Source of all values: a machine-learned model estimating the named method's output, not calculations or measurements. Some random noise has been added.

For a system consisting of TiAl (101) on HfO2 (210) (polar orthorhombic hafnia type) with a sheet density of 5.3e14 Al atoms per cm² trapped beneath the film (remark: this method failed a lab check: a work of adhesion's change between two substrates), the surrogate r2SCAN+rVV10 interfacial work of separation (both surfaces relaxed, impurity retained by the one that binds it more strongly) is 1.75 J m-2.
Evaluating the association energy for neutral defects (positive = bound) for a Na-on-Ge substitution next to a vanadium-on-Ge substitution in zinc-blende SiGe (modeled as an ordered alloy) with surrogate HSE06 gives 1.5 eV.
In this work, the impurity-modified work of separation for a layer of Cd (0001) on a substrate of β-YF3-type YF3 (010) with 1.1e15 Mg atoms per square centimetre sandwiched between them (remark: not checked against measurements) at the surrogate r2SCAN level is 0.4 J m-2.
Surrogate r2SCAN predicts the segregation energy (energy change on moving the dopant from inside the semiconductor to its most stable interface site) for one Pd atom in an interstitial position at the interface of a-Sc0.9Hf0.1O1.55 on Si (001) (remark: an idealized interface; a learned potential made the glass) to be -0.02 eV.
Evaluating the segregation energy (minimum dopant energy over interface sites minus its energy within the semiconductor) for the Fe interstitial at the Si3Ge (001) face beneath a layer of a-Y2Zr2O7 (remark: an idealized interface; a learned potential made the glass) with surrogate r2SCAN gives -0.77 eV.
Surrogate HSE06 puts the complex binding energy (neutral pair from neutral constituents, isolated defects minus complex) for a vacancy–boron defect pair (V$_{\mathrm{O}}$–B$_{\mathrm{i}}$) in beta-Ga$_2$O$_3$ at about 0.9 eV.
Checked the surrogate r2SCAN+rVV10 relaxed adhesion energy (work per area to split the interface, minimized over which surface keeps the impurity) for Bi (0001) on ruthenium diboride-type OsB2 (110) with S at 2.43 monolayer coverage trapped beneath the film (remark: this method has passed no lab check, and failed one on pairs that react) and got about 0.39 J m-2.
The predicted cluster binding energy (isolated neutral vacancy and dopants minus the neutral cluster) for a monovacancy with two As and two S substituted in its first shell in germanium, using surrogate HSE06, is 7.43 eV.
